Machine-learning estimates for possibly hypothetical materials.

the hexagonal WN(10-12)/cubic KH(100) interface was studied in ML-r²SCAN+rVV10 with HSE06 band edges (remark: this method failed a lab check), where its n-type barrier height equals 0.7 eV. the hexagonal Ti2AlN(10-10)/trigonal BeF2(10-11) interface was studied in ML-r²SCAN+rVV10 with HSE06 band edges (remark: this method failed a lab check), where its n-type barrier height equals 2.9 eV. the cubic Pt(111)/tetragonal InGaP2(100) [zincblende (110)] interface was studied in ML-r²SCAN+rVV10 with HSE06 band edges (remark: this method failed a lab check), where its n-type barrier height equals 0.8 eV. Within ML-r²SCAN+rVV10 with HSE06 band edges, the cubic ScAs(100)/tetragonal LiOH(001) interface (remark: this method failed a lab check) is found to have an n-type barrier height of 2.2 eV. the cubic Co2MnSi(111)/cubic Li3Sb(110) interface, fit 4 was studied in ML-r²SCAN+rVV10 with HSE06 band edges (remark: this method failed a lab check), where its n-type barrier height equals 0.4 eV. Within ML-r²SCAN+rVV10 with HSE06 band edges, the cubic ThN(100)/hexagonal CrSi2(10-10) interface (remark: this method failed a lab check) is found to have an n-type barrier height of 1.1 eV. Within ML-r²SCAN+rVV10 with HSE06 band edges, the hexagonal NbN(10-10)/rhombohedral CaCN2(01-12) interface (remark: this method failed a lab check) is found to have an n-type barrier height of 3.5 eV. Within ML-r²SCAN+rVV10 with HSE06 band edges, the cubic Ni3Ge(110)/cubic IrP3(110) interface (remark: this method failed a lab check) is found to have an n-type barrier height of 1.0 eV. Within ML-r²SCAN+rVV10 with HSE06 band edges, the cubic MgAu(100)/orthorhombic BaTiO3(100) interface (remark: this method failed a lab check) is found to have an n-type barrier height of 0.2 eV. Within ML-r²SCAN+rVV10 with HSE06 band edges, the hexagonal WC(10-10)/tetragonal RbAlF4(001) interface (remark: this method failed a lab check) is found to have an n-type barrier height of 5.6 eV. Within ML-r²SCAN+rVV10 with HSE06 band edges, the tetragonal Pa(110)/cubic ZnSe2(100) interface (remark: this method failed a lab check) is found to have an n-type barrier height of 1.0 eV. the orthorhombic Ni3B(001)/cubic Dy2O3(110) interface was studied in ML-r²SCAN+rVV10 with HSE06 band edges (remark: this method failed a lab check; 4f levels left out), where its n-type barrier height equals 2.0 eV. the trigonal HfTe2(0001)/rhombohedral BiAlO3(11-20) interface was studied in ML-r²SCAN+rVV10 with HSE06 band edges (remark: this method failed a lab check), where its n-type barrier height equals 1.3 eV. Within ML-r²SCAN+rVV10 with HSE06 band edges, the hexagonal Ti3SiC2(0001)/cubic PtP2(100) interface (remark: this method failed a lab check) is found to have an n-type barrier height of 1.0 eV. the orthorhombic Cu3Sn(100)/hexagonal CdBr2(0001) [4H polytype] interface was studied in ML-r²SCAN+rVV10 with HSE06 band edges (remark: this method failed a lab check), where its n-type barrier height equals 0.5 eV. Within ML-r²SCAN+rVV10 with HSE06 band edges, the rhombohedral Bi(01-15)/monoclinic BiS2(10-1) interface (remark: this method failed a lab check) is found to have an n-type barrier height of 0.4 eV.